# A fitted model's guesses for materials that may not exist

| Crystal | Space group | Case | Functional | Remark | Result |
|---|---|---|---|---|---|
| HfW2O8 | P213 | La on Hf's site, in the growth that favours it most | ML-r2SCAN with HSE06 band edges | further charges may be stable | formation energy with the Fermi level at midgap 1.37 eV |
| Ru(0001) on CaSnO3(001) (orthorhombic perovskite structure) | - | - | ML-r2SCAN+rVV10 with HSE06 band edges | - | electron Schottky barrier 0.74 eV |
| amorphous Pb–Te–O (28.2 at.% Pb, 14.5 at.% Te and 57.3 at.% O) | - | - | ML-r²SCAN | a learned potential made the glass | total dielectric constant (electronic + ionic) 19.4 |
| tetragonal barium aluminum telluride (Ba8Al5Te) | #82 | - | ML-r2SCAN+rVV10 | - | bulk elastic modulus 21.8 GPa |
| monoclinic BaHfPbS6Ti | #11 | substitutional chlorine on the sulfur site | ML-HSE06 | further charges may be stable | acceptor ionization energy (0/-1) 1.61 eV |
| Ru(0001) on LiYF4(112) (scheelite structure) | - | - | ML-r2SCAN+rVV10 with HSE06 band edges | - | electron Schottky barrier 4.23 eV |
| ZnS0.125Te0.875/InAs, pseudomorphic on InP(001) | - | - | ML-HSE06+SOC | this method failed a lab check | CBO (InAs − ZnS0.125Te0.875) -1.41 eV |
| MnTaCuNb glass (atomic ratio Mn:Ta:Cu:Nb = 60:17:16:7) | - | - | ML-r²SCAN | a learned potential made the glass; the modulus is about 15% above a fully relaxed glass's | tensile modulus 111 GPa |
| β-In0.5Ga1.5O3/β-Al0.25In0.25Ga1.5O3, pseudomorphic on β-In0.25Ga1.75O3(001) | - | - | an ML model of a dielectric-dependent hybrid+SOC | this method failed a lab check | CBO (β-Al0.25In0.25Ga1.5O3 − β-In0.5Ga1.5O3) 0.28 eV |
| amorphous Al–Sr–O (37.7 at.% Al, 2.8 at.% Sr and 59.4 at.% O) | - | - | ML-r²SCAN | a learned potential made the glass | formation energy per atom -3.13 eV/atom |
| amorphous Nb–Si–Ge–O (24.8 at.% Nb, 3.2 at.% Si, 1.2 at.% Ge and 70.8 at.% O) | - | - | ML-r²SCAN | a learned potential made the glass | total dielectric constant (electronic + ionic) 19.2 |
| Co(0001) on Mo-ended SrMoO3(001) (cubic perovskite structure) | - | - | ML-r2SCAN+rVV10 | this method failed a lab check | work of separation (WoS) 2.32 J/m^2 |
| trigonal MgAl2C2(0001)/hexagonal AlN(11-20) interface | - | - | ML-r2SCAN+rVV10 with HSE06 band edges | - | VBO (MgAl2C2 − AlN) 2.14 eV |
| amorphous GaS (atomic ratio Ga:S = 44:56) | - | - | ML-r²SCAN | a learned potential made the glass | total dielectric constant (electronic + ionic) 11.0 |
| tetragonal CoFe4STe4 | #82 | - | ML-r2SCAN+rVV10 | - | shear modulus 17.2 GPa |
| triclinic scandium osmium carbide (Sc15Os5C19) | #2 | (100) surface | an ML model of the study of adsorption in HSE06 (starting from r2SCAN's structures) | - | ΔE_H* (HSE06) -1.21 eV |
| HoOs2Si2 | I4/mmm | - | ML-r²SCAN | - | shear modulus 92 GPa |
| film of ZrAs on AlGaN2(10-10) | - | - | ML-r2SCAN with HSE06 band edges | this method failed a lab check | electron Schottky barrier 1.50 eV |
| orthorhombic yttrium scandium selenide (YScSe3) | #44 | - | ML-r²SCAN | - | electronic contribution to the dielectric constant 7.40 |
| tetragonal Mn-Be-Fe compound MnBe2Fe6 | #87 | - | ML-HSE06 | - | estimated band gap 0.00 eV |
| orthorhombic Cd2Mg2S3Te | #31 | absolute temperature 300 K | ML-r2SCAN+rVV10 | - | lattice thermal conductivity κ_pure of isotopically pure material 4.5 W/mK |
| Sr2AlNbO6 | Fm-3m | interstitial Li | an ML model of the study of a defect (r2SCAN, against HSE06's band edges, with one trapped carrier's self-interaction removed) | further charges may be stable | E_f(defect) at E_F = (E_V + E_C)/2 for the most favorable chemical potentials 0.57 eV |
| tetragonal barium rhodium gold antimonide (BaRhAuSb2) | #129 | - | ML-r²SCAN | - | plasma frequency 4.15 eV |
| cubic Ba3SnO(111) grown on hexagonal LaBr3(10-10) | - | - | ML-r2SCAN+rVV10 | this method failed a lab check | work of interfacial separation 0.70 J/m^2 |